{"formula": "CuLaBaS3", "sg": "Pnma", "xc": "ML-DFT-r2SCAN", "highest zone-centre LO frequency [cm⁻¹]": 308}
{"formula": "BaSi6ON8", "sg": "Imm2", "xc": "ML-DFT-r2SCAN", "highest zone-centre LO frequency [cm⁻¹]": 1230}
{"formula": "BaLaAgS3", "sg": "Pnma", "xc": "ML-r²SCAN+rVV10", "highest zone-centre LO frequency [cm⁻¹]": 295}
{"formula": "Cu3LuY2Te4S2", "sg": "F222", "xc": "ML-r²SCAN+rVV10", "highest zone-centre LO frequency [cm⁻¹]": 318}
{"formula": "NiCaO2", "sg": "Cmcm", "xc": "ML-DFT-r2SCAN", "highest zone-centre LO frequency [cm⁻¹]": 641}
{"formula": "CdMg2Se3", "sg": "Fdd2", "xc": "ML-DFT-r2SCAN", "highest zone-centre LO frequency [cm⁻¹]": 330}
{"formula": "Hg3Mg4Se7", "sg": "P2/m", "xc": "ML-r²SCAN+rVV10", "highest zone-centre LO frequency [cm⁻¹]": 322}
{"formula": "SnHfGe2O7", "sg": "C2", "xc": "ML-DFT-r2SCAN", "highest zone-centre LO frequency [cm⁻¹]": 900}
{"formula": "FeH2PO4", "sg": "Pna2_1", "xc": "ML-DFT-r2SCAN", "highest zone-centre LO frequency [cm⁻¹]": 3180}
{"formula": "Bi2O9S2", "sg": "P2_1", "xc": "ML-DFT-r2SCAN", "highest zone-centre LO frequency [cm⁻¹]": 1259}
{"formula": "Ca6ScCrB6O18", "sg": "R-3", "xc": "ML-r²SCAN+U", "highest zone-centre LO frequency [cm⁻¹]": 1388}
{"formula": "BaPbAl4O14B4", "sg": "P-1", "xc": "ML-DFT-r2SCAN", "highest zone-centre LO frequency [cm⁻¹]": 1512}
{"formula": "Mg6Al3InSe12", "sg": "Cm", "xc": "ML-r²SCAN+rVV10", "highest zone-centre LO frequency [cm⁻¹]": 421}
{"formula": "CrHgDy3S7", "sg": "P6_3", "xc": "ML-DFT-r2SCAN", "highest zone-centre LO frequency [cm⁻¹]": 378}
{"formula": "BaMn2P2", "sg": "I4/mmm", "xc": "ML-DFT-r2SCAN", "highest zone-centre LO frequency [cm⁻¹]": 328}
{"formula": "RbLa2SbO6", "sg": "C2/m", "xc": "ML-DFT-r2SCAN", "highest zone-centre LO frequency [cm⁻¹]": 689}
{"formula": "rubidium trifluoromethoxide (RbCOF3)", "sg": "P2_1/c", "xc": "ML-DFT-r2SCAN", "highest zone-centre LO frequency [cm⁻¹]": 1530}
{"formula": "BaGeTeO6", "sg": "P2_1", "xc": "ML-DFT-r2SCAN", "highest zone-centre LO frequency [cm⁻¹]": 760}
{"formula": "Mn2LuO5", "sg": "Pbam", "xc": "ML-r²SCAN+U", "highest zone-centre LO frequency [cm⁻¹]": 738}
{"formula": "Ba3MgPtO6", "sg": "R-3c", "xc": "ML-DFT-r2SCAN", "highest zone-centre LO frequency [cm⁻¹]": 609}
{"formula": "Pr7GaNb8O32", "sg": "C2", "xc": "ML-DFT-r2SCAN", "highest zone-centre LO frequency [cm⁻¹]": 845}
{"formula": "InCd2CuSe4", "sg": "I-42m", "xc": "ML-DFT-r2SCAN", "highest zone-centre LO frequency [cm⁻¹]": 218}
{"formula": "NaScS2", "sg": "R-3m", "xc": "ML-DFT-r2SCAN", "highest zone-centre LO frequency [cm⁻¹]": 374}
{"formula": "Ga3YO6", "sg": "Pca2_1", "xc": "ML-DFT-r2SCAN", "highest zone-centre LO frequency [cm⁻¹]": 765}
{"formula": "In2Al2BeS7", "sg": "Pbam", "xc": "ML-DFT-r2SCAN", "highest zone-centre LO frequency [cm⁻¹]": 607}
{"formula": "Ba2AgAuO4", "sg": "C2/m", "xc": "ML-DFT-r2SCAN", "highest zone-centre LO frequency [cm⁻¹]": 606}
{"formula": "Cu2CoNbBa2Sb3", "sg": "P1", "xc": "ML-DFT-r2SCAN", "highest zone-centre LO frequency [cm⁻¹]": 244}
{"formula": "CaAsO3", "sg": "P21/c", "xc": "ML-DFT-r2SCAN", "highest zone-centre LO frequency [cm⁻¹]": 889}
{"formula": "UPO4", "sg": "P2_1/c", "xc": "ML-DFT-r2SCAN", "highest zone-centre LO frequency [cm⁻¹]": 1149}
{"formula": "K2AuF5", "sg": "Pmmm", "xc": "ML-r²SCAN+U", "highest zone-centre LO frequency [cm⁻¹]": 604}
{"formula": "Ba5Te4W3O10", "sg": "I4", "xc": "ML-r²SCAN+rVV10", "highest zone-centre LO frequency [cm⁻¹]": 875}
{"formula": "PtCdTeO6", "sg": "P4_2nm", "xc": "ML-DFT-r2SCAN", "highest zone-centre LO frequency [cm⁻¹]": 759}